Estimates for ideal, clean interfaces

HfH2(101)/In(001)
functional: estimated r²SCAN+rVV10
ideal work of separation (W_sep): 1.49 J/m^2

YZn(110)/Ti6O(0001)
functional: estimated r²SCAN+rVV10
ideal work of separation (W_sep): 3.11 J/m^2

NdTe(100)/TiH2(112)
functional: estimated r²SCAN+rVV10
ideal work of separation (W_sep): 1.37 J/m^2

MoC(11-20)/Ta2Ni(211)
functional: estimated r²SCAN+rVV10
ideal work of separation (W_sep): 5.2 J/m^2

P42/n Nb3Si(100) on P63/mcm Nb5N6(10-10)
functional: estimated r²SCAN+rVV10
ideal work of separation (W_sep): 4.5 J/m^2

RuO2(101)/K2Se(111)
functional: estimated r²SCAN+rVV10
remark: this method failed a lab check: work of separation
ideal work of separation (W_sep): 0.53 J/m^2

Rb2S3(110)/PbTi3O7(001)
functional: estimated r²SCAN+rVV10
ideal work of separation (W_sep): 0.71 J/m^2

Fm-3m LuS(100) on F-43m GaN(110)
functional: estimated r²SCAN+rVV10
remark: this method failed a lab check: work of separation
ideal work of separation (W_sep): 1.72 J/m^2

VB2(10-11)/NbB2(10-11)
functional: estimated r²SCAN+rVV10
ideal work of separation (W_sep): 2.57 J/m^2

TaO2(100)/SrTl(110)
functional: estimated r²SCAN+rVV10
ideal work of separation (W_sep): 0.94 J/m^2

Im-3m Ta(110) on R-3 ZnGeO3(0001)
functional: estimated r²SCAN+rVV10
remark: this method failed a lab check: work of separation
ideal work of separation (W_sep): 1.64 J/m^2

RuSb2(101)/SnO2(100)
functional: estimated r²SCAN+rVV10
ideal work of separation (W_sep): 1.08 J/m^2

Fm-3m LaMg3(111) on P-6m2 ZrTe(10-10)
functional: estimated r²SCAN+rVV10
ideal work of separation (W_sep): 1.32 J/m^2

TiRu(111)/CuAl2(101)
functional: estimated r²SCAN+rVV10
ideal work of separation (W_sep): 4.54 J/m^2

Mo2GaC(10-10)/Ti2AlN(10-10)
functional: estimated r²SCAN+rVV10
ideal work of separation (W_sep): 4.15 J/m^2

Na2S5(001)/BaWO4(112)
functional: estimated r²SCAN+rVV10
ideal work of separation (W_sep): 0.54 J/m^2

InAs(110)/K3Bi(10-10)
functional: estimated r²SCAN+rVV10
ideal work of separation (W_sep): 0.49 J/m^2

Pm-3m ScPt3(100) on Immm Ti3B4(001)
functional: estimated r²SCAN+rVV10
ideal work of separation (W_sep): 4.4 J/m^2

NdGa2(0001)/SiO2(101) [P4_12_12]
functional: estimated r²SCAN+rVV10
remark: this method failed a lab check: work of separation
ideal work of separation (W_sep): 2.78 J/m^2

TaSi2(10-10)/Fe(110)
functional: estimated r²SCAN+rVV10
ideal work of separation (W_sep): 3.96 J/m^2

PtSi(100)/K3Bi(0001)
functional: estimated r²SCAN+rVV10
remark: this method failed a lab check: work of separation
ideal work of separation (W_sep): 1.13 J/m^2

Cmce Ga(001) on P63/mmc AuSn(0001)
functional: estimated r²SCAN+rVV10
ideal work of separation (W_sep): 2.25 J/m^2

NaHF2(01-12)/SrCN2(11-20)
functional: estimated r²SCAN+rVV10
ideal work of separation (W_sep): 0.51 J/m^2

Ti3Al(0001)/K2SO4(100)
functional: estimated r²SCAN+rVV10
remark: this method failed a lab check: work of separation
ideal work of separation (W_sep): 0.6 J/m^2

Ni3Sn4(001)/LiPb(01-12)
functional: estimated r²SCAN+rVV10
ideal work of separation (W_sep): 1.24 J/m^2

HoTl(110)/RbSmSe2(10-14)
functional: estimated r²SCAN+rVV10
remark: this method failed a lab check: work of separation
ideal work of separation (W_sep): 0.93 J/m^2

Li(110)/CoCr2O4(110)
functional: estimated r²SCAN+rVV10
remark: this method failed a lab check: work of separation
ideal work of separation (W_sep): 3.09 J/m^2

Pnnm NiSb2(010) on P212121 GeF2(100)
functional: estimated r²SCAN+rVV10
remark: this method failed a lab check: work of separation
ideal work of separation (W_sep): 0.5 J/m^2

Au2O3(110)/LaAsTe(001)
functional: estimated r²SCAN+rVV10
ideal work of separation (W_sep): 3.14 J/m^2

hexagonal NbN(10-10)/BaSb2O6(11-20)
functional: estimated r²SCAN+rVV10
remark: this method failed a lab check: work of separation
ideal work of separation (W_sep): 1.8 J/m^2

δ-NbN(100)/RbHoS2(10-11)
functional: estimated r²SCAN+rVV10
remark: this method failed a lab check: work of separation
ideal work of separation (W_sep): 0.66 J/m^2

TaRu(110)/NbC(100)
functional: estimated r²SCAN+rVV10
ideal work of separation (W_sep): 3.77 J/m^2